Calculated results with some random noise added

approximate HSE06 hybrid DFT run on beta-Ga2O3 (space group C2/m), Cl on O's site next to Hf on Ga's site (remark: the host may rearrange around Cl_O–Hf_Ga(0); at or just beyond a band edge in HSE06) finished: (+2/0) level relative to the valence band maximum = 4.67 eV
approximate HSE06 hybrid DFT run on cubic gallium monophosphide, vacancy on the Ga sublattice (remark: v_Ga can rearrange into a lower defect) finished: (0/-1) level relative to the valence band maximum = 0.62 eV
approximate HSE06 hybrid DFT run on α-gallium mononitride, complex formed by an Al atom occupying a Ga lattice site and a Ca atom occupying a Ga lattice site finished: (+1/0) level relative to the valence band maximum = -0.57 eV
approximate HSE06 hybrid DFT run on diamond-cubic germanium, complex formed by Bi on a lattice site and P on a lattice site finished: (+2/0) level relative to the valence band maximum = 0.42 eV